Properties predicted by machine learning (not calculations):

At the ML-r2SCAN+rVV10 with HSE06 band edges level, Tl(0001) on Ti-terminated CaTiO3(010) shows a barrier height ΦBn of 0.30 eV.
According to ML-r2SCAN+rVV10 with HSE06 band edges, Ni(001) on AlF3(01−12) has a barrier height ΦBn of 2.29 eV.
According to ML-r2SCAN+rVV10 with HSE06 band edges, Ru(0001) on SiC(10−10) (4H structure) has a barrier height ΦBn of 1.75 eV.
At the ML-r2SCAN+rVV10 with HSE06 band edges level, Ir(111) on LiNbO3(11−20) shows a barrier height ΦBn of 1.45 eV.
According to ML-r2SCAN+rVV10 with HSE06 band edges, AgMg(110) on α-silicon nitride-structured Si3N4(10−10) has a barrier height ΦBn of 3.67 eV.
According to ML-r2SCAN+rVV10 with HSE06 band edges, Cu3Au(111) on GaN(11−20) (wurtzite structure) has a barrier height ΦBn of 1.40 eV.
According to ML-r2SCAN+rVV10 with HSE06 band edges, Zn(0001) on ZnF2(110) has a barrier height ΦBn of 0.63 eV.
At the ML-r2SCAN+rVV10 with HSE06 band edges level, Ca(111) on AlN(10−10) shows a barrier height ΦBn of 2.49 eV.
According to ML-r2SCAN+rVV10 with HSE06 band edges, Pb(001) on LaOBr(001) has a barrier height ΦBn of 1.29 eV.
At the ML-r2SCAN+rVV10 with HSE06 band edges level, In(101) on diamond-structured C(001) shows a barrier height ΦBn of 4.39 eV.
According to ML-r2SCAN+rVV10 with HSE06 band edges, K(110) on corundum-structured Al2O3(11−20) has a barrier height ΦBn of 2.00 eV.
According to ML-r2SCAN+rVV10 with HSE06 band edges, W(110) on Sr-ended SrSnO3(010) (orthorhombic perovskite structure) has a barrier height ΦBn of -0.17 eV.
According to ML-r2SCAN+rVV10 with HSE06 band edges, TiN(001) on LiGaO2(100) has a barrier height ΦBn of 1.07 eV.
At the ML-r2SCAN+rVV10 with HSE06 band edges level, Al(001) on Si2N2O(010) shows a barrier height ΦBn of 3.77 eV.
At the ML-r2SCAN+rVV10 with HSE06 band edges level, Rh(001) on LaInO3(001) shows a barrier height ΦBn of 1.77 eV.
At the ML-r2SCAN+rVV10 with HSE06 band edges level, Sb(0001) on LaScO3(010) shows a barrier height ΦBn of 2.94 eV.
According to ML-r2SCAN+rVV10 with HSE06 band edges, Rh(111) on corundum-structured In2O3(11−20) has a barrier height ΦBn of -0.15 eV.
At the ML-r2SCAN+rVV10 with HSE06 band edges level, Re(0001) on SrF2(111) (fluorite structure) shows a barrier height ΦBn of 3.38 eV.
According to ML-r2SCAN+rVV10 with HSE06 band edges, TiN(001) on Sc2O3(110) has a barrier height ΦBn of 1.50 eV.
At the ML-r2SCAN+rVV10 with HSE06 band edges level, CuAu(101) on BaF2(111) (fluorite structure) shows a barrier height ΦBn of 3.85 eV.
According to ML-r2SCAN+rVV10 with HSE06 band edges, Au(111) on Y2SiO5(001) (X2 oxyorthosilicate structure) has a barrier height ΦBn of 4.23 eV.
At the ML-r2SCAN+rVV10 with HSE06 band edges level, Fe(110) on SrO(001) (rock salt structure) shows a barrier height ΦBn of 1.78 eV.
According to ML-r2SCAN+rVV10 with HSE06 band edges, Ba(110) on ZnWO4(010) (wolframite structure) has a barrier height ΦBn of 0.30 eV.
At the ML-r2SCAN+rVV10 with HSE06 band edges level, Fe(110) on baddeleyite-structured HfO2(−111) shows a barrier height ΦBn of 1.89 eV.